A gallium self-interstitial in GaH5Sr in No. 62 was studied in ML-HSE06 (remark: further charges may be stable), where its transition level above valence band (+1/0) equals 3.41 eV.
Hafnium-site barium in HfO8Zr3 in No. 2 was studied in ML-r2SCAN with HSE06 band edges (remark: further charges may be stable), where its transition level above valence band (+1/0) equals 0.84 eV.
Rubidium on the cadmium site in CdHoRbTe3 in No. 63 was studied in ML-HSE06 (remark: further charges may be stable; 4f levels left out), where its transition level above valence band (+1/0) equals 0.33 eV.
Hydrogen-site molybdenum in F3HMn2 in No. 84 was studied in ML-DD-RSH-CAM (remark: further charges may be stable), where its transition level above valence band (+1/0) equals 3.59 eV.
A vacant zirconium site in BiInNi2Zr2 in No. 122 was studied in ML-r2SCAN with HSE06 band edges (remark: further charges may be stable), where its transition level above valence band (+1/0) equals 0.18 eV.
Oxygen-site fluorine in O4SnZn2 in No. 91 was studied in ML-r2SCAN with HSE06 band edges (remark: further charges may be stable), where its transition level above valence band (+1/0) equals 3.25 eV.
Beryllium-site aluminum in Be2GeP4Si in No. 82 was studied in ML-HSE06 (remark: further charges may be stable), where its transition level above valence band (+1/0) equals 1.53 eV.
Within ML-r2SCAN with HSE06 band edges, nitrogen on the germanium site in BeGeN2 in No. 33 (remark: further charges may be stable) is found to have a transition level above valence band (+1/0) of 1.96 eV.